ML-r2SCAN+rVV10 predicts that a neutral Se monovacancy (VSe) in Pb2Se3Sr (C2/m) (μ_Se at the Se-rich limit) has a defect formation energy of 3.2 eV.
ML-r2SCAN predicts that the a-Al2O3/crystalline Mo3Ru interface (remark: a learned potential made the glass) has a unrelaxed work of separation of 2.3 J/m².
ML-r2SCAN predicts that a-SiO2-Sc2O3 (molar ratio 96.9:3.1) (remark: a learned potential made the glass) has a formation energy of -3.0 eV/atom.
ML-r2SCAN gives the (001) surface of Sc4Pd3Ag (P4/mmm) an adsorption energy of H by r2SCAN of -0.8 eV.
ML-HSE06 predicts that Ge-site Si (SiGe) in GeO5Sn3 (P21) (remark: further charges may be stable) has a transition level above valence band (0/-1) of 2.0 eV.
ML-r2SCAN predicts that the a-HfO2/OsMg interface (remark: a learned potential made the glass; this method failed a lab check) has an effective work function of 3.4 eV.
ML-HSE06 gives IrRuSe12SmSnTa2 (P1) (remark: 4f levels left out) a predicted band gap of 0.9 eV.
ML-r2SCAN gives AgAuCa2 (Pmc21) a bulk modulus of 47 GPa.
ML-r2SCAN+rVV10 predicts that amorphous Zn49In43Ge8 oxide (remark: a learned potential made the glass) has a Young's modulus of 99 GPa.
ML-r2SCAN predicts that Al2B3P4Sb (I-42d) (temperature: 300) has a mean lattice thermal conductivity with one isotope of each element at 300 K by the Boltzmann equation in r2SCAN of 81 W/(m K).
ML-r2SCAN+rVV10 gives a MgN5Ti4(001) slab (Immm) a work function of 2.8 eV.
ML-r2SCAN predicts that HfTi2Zr6 (C2/m) has a resistivity at 300 K of 94 μΩ cm.
ML-r2SCAN+rVV10 gives a-Si0.94Al0.06O1.01N0.64 (remark: a learned potential made the glass) a formation energy of -2.1 eV/atom.
ML-r2SCAN+rVV10 predicts that a-Mg0.78Si0.22O0.56N0.44 (remark: a learned potential made the glass) has a formation energy of -2.0 eV/atom.
ML-r2SCAN predicts that Ir3Pd (I4/mmm) has a plasma frequency of 7.5 eV.
ML-r2SCAN gives W-doped Ta at 550 K a free energy of segregation to grain boundaries of -0.1 eV.
ML-r2SCAN+rVV10 gives a-Te49Bi34Se17 (remark: a learned potential made the glass) a density of 6.4 g/cm³.
ML-r2SCAN with HSE06 band edges gives Y3Ge5 on c-BN(001) (remark: this method failed a lab check) an electron barrier of 3.5 eV.
ML-r2SCAN with HSE06 band edges predicts that Ti3Pt5 on O-terminated diamond(111) (remark: this method failed a lab check) has an electron barrier of 3.3 eV.
ML-r2SCAN gives ScZnCH (R-3m) an energy of formation of -0.4 eV per atom.
an ML model of a dielectric-dependent hybrid with spin–orbit coupling gives the interface of β-Al0.5In0.25Ga1.25O3 with β-AlxIn1−xGaO3 (x = 0.75) (substrate: β-Ga2O3(010)) (remark: this method failed a lab check) an electron barrier from the first layer into the second of 0.3 eV.
ML-PBEsol gives AlHoPd (Pnma) an energy of formation of -0.9 eV per atom.
ML-r2SCAN predicts that Fe67Ni19B14 metallic glass (remark: a learned potential made the glass) has a formation energy of 0.0 eV/atom.
ML-PBEsol predicts that Ba6Cu3S15Tm8 (C2/m) has a bulk modulus of 70 GPa.
ML-r2SCAN predicts that Ca2HfTi3Zn6N9 (I-4m2) has a bulk modulus of 149 GPa.
ML-r2SCAN+rVV10 with HSE06 band edges predicts that cubic ZnS(110) covered by hexagonal AuSn(10-11) (remark: this method failed a lab check) has an electron barrier of 1.7 eV.
ML-DD-RSH-CAM predicts that Li-site Tb (TbLi) in BiLiO2 (P21/m) (remark: further charges may be stable; 4f levels left out) has a transition level above valence band (+1/0) of 3.4 eV.
ML-HSE06 predicts that AlH2N (P3m1) has a predicted band gap of 5.3 eV.
ML-r2SCAN predicts that the a-ZrO2/Nb3Ni interface, interfacial oxygen 4.5 nm⁻² (remark: a learned potential made the glass; this method failed a lab check) has an effective work function of 4.0 eV.
ML-r2SCAN predicts that PdPb2 on Si(111) has an interface energy of 0.4 J/m².
ML-r2SCAN predicts that CoCuGe4Zr2 (C2/m) has a shear modulus of 73 GPa.
ML-r2SCAN with HSE06's shift gives amorphous Fe58Ta31Ba11 oxide (remark: a learned potential made the glass; this method failed a lab check) a predicted Tauc gap of 4.2 eV.